Properties predicted by machine learning for known or invented materials (not calculations):

Calculations on Zn₃FeTi₈ (P4/mmm, no. 123) with ML-r2SCAN yield a predicted E_gap of 0.0 eV. With ML-r2SCAN, we obtain for YSbTe (P4/nmm, no. 129) an elastic shear modulus of 36 GPa. With ML-r2SCAN+rVV10, we obtain for the (012) C₆O₃Rb₆ surface (P2₁, no. 4) a surface formation energy of 0.3 J m-2. Calculations on Li substituting for Zn in Ga₈Zn₃Si₈Ge₃As₁₄ (P2₁, no. 4) with ML-r2SCAN with HSE06 band edges (remark: further charges may be stable) yield a (-1/0) thermodynamic transition level above the valence band edge of 0.0 eV. Calculations on an I-site vacancy in bismuth triiodide (BiI₃) (R-3c, no. 167) with ML-r2SCAN with HSE06 band edges (remark: further charges may be stable) yield a (-1/0) thermodynamic transition level above the valence band edge of 1.9 eV. Calculations on WLuN₃ (P-1, no. 2) with ML-r2SCAN yield a low-frequency dielectric constant of 18. With ML-r2SCAN, we obtain for the (102) Al₄₇SrSi₁₆ surface (I4/mmm, no. 139) a WF of 4.1 eV. Calculations on amorphous Ti50Ta33Nb17 oxide with ML-r2SCAN (remark: a learned potential made the glass) yield a low-frequency dielectric constant of 25. With ML-r2SCAN+rVV10 with HSE06 band edges, we obtain for an YVO₄(100) [I4₁/amd]/ScAuSn(110) [F-43m] stack a valence band discontinuity ΔE_v (positive if higher in YVO₄) of -4.2 eV. With ML-r2SCAN, we obtain for Zn₂Pt₃In (P4/mmm, no. 123) an elastic shear modulus of 62 GPa. Calculations on In0.5Ga0.5Sb/Al0.5Ga0.5Sb on In0.25Al0.75Sb(001) with ML-HSE06 + SOC (remark: this method failed a lab check) yield a conduction band discontinuity ΔE_c (positive if higher in Al₀.₅Ga₀.₅Sb) of 0.5 eV. With ML-r2SCAN+U, we obtain for SrAl8V4O17 (P63/mmc) a compression modulus of 183 GPa. Calculations on Re3B on BeTe(001) with ML-r2SCAN yield an areal energy density of the interface of 2.2 J m-2. With ML-r2SCAN+rVV10, we obtain for melt-quenched amorphous 76SnO₂–17SiO₂–7MgO (mol%) (remark: a learned potential made the glass) a density ρ of 5.7 g/cc. With ML-r2SCAN, we obtain for NdBa₂SbS₆ (Fm-3m, no. 225) an electron band mass of 0.23 m0. Calculations on ZnCr₂O₉P₂ (Pnma, no. 62) with ML-r2SCAN+U yield an electron band mass of 5 m0. With ML-r2SCAN, we obtain for the (100) surface of RbGaUSe3 (Cmcm) (from the bulk band edges) a valence band maximum below the vacuum level of 4.0 eV. With ML-HSE06, we obtain for Pb₈C₃F₂₄ (P-1, no. 2) a predicted E_gap of 6.2 eV. Calculations on AsPSe₃ (Pnn2, no. 34) with ML-r2SCAN, quasi-harmonic to first order yield an average linear CTE at room temperature (r2SCAN) of 18 ppm/°C. With ML-r2SCAN, we obtain for NaLuO₂ (R-3m, no. 166) an elastic shear modulus of 67 GPa. Calculations on Rh(001) on B-ended Mo2B(001) (CuAl2 structure) with ML-r2SCAN+rVV10 (remark: this method failed a lab check) yield an ideal work of separation of 5.4 J m-2. With ML-r2SCAN, we obtain for melt-quenched amorphous B₆₄P₂₀Ti₁₆ (remark: a learned potential made the glass) a density ρ of 4.3 g/cc. With ML-r2SCAN+rVV10, we obtain for melt-quenched amorphous S₃₆Te₆₄ (remark: a learned potential made the glass) a density ρ of 4.8 g/cc. With ML-r2SCAN, we obtain for Ir and Ti on each other's sites in Ti7Be2CuIr7 (Pmc21) (charge: 0) an energy required to interchange two atoms on nearby lattice sites of 1.8 eV. With ML-r2SCAN+U, we obtain for hexagonal rubidium hexafluoromanganate(IV) (T = 300 K) an isotope-pure lattice thermal conductivity (LTC) of 0.8 W/(m K). Calculations on amorphous Nb41Si25Zr17Fe17 oxide with ML-r2SCAN+rVV10 (remark: a learned potential made the glass) yield a modulus of elasticity of 76 GPa. With ML-HSE06, we obtain for the H interstitial in Zr₃Nd₂O₈Br₂ (Pbcn, no. 60) (remark: further charges may be stable; 4f levels left out) a (0/+1) thermodynamic transition level above the valence band edge of 3.7 eV. With ML-r2SCAN+rVV10, we obtain for the (010) HgRb₂I₂Cl₂ surface (P2₁/m, no. 11) a surface formation energy of 0.2 J m-2. With ML-r2SCAN, we obtain for LiNiPS4 (I4/mcm) an electron band mass of 1.0 m0. With ML-r2SCAN+rVV10 with HSE06 band edges, we obtain for a ZnGa₂S₄(100) [I-4]/Sr₃SiO₅(110) [P4/ncc] stack a valence band discontinuity ΔE_v (positive if higher in ZnGa₂S₄) of -0.8 eV. Calculations on RuTe₃ (Pnnm, no. 58) with ML-r2SCAN+rVV10 yield a predicted E_gap of 0.0 eV. With ML-r2SCAN, we obtain for AlCuFe₂ (P4/mmm, no. 123) an unscreened plasma frequency of 5.4 eV.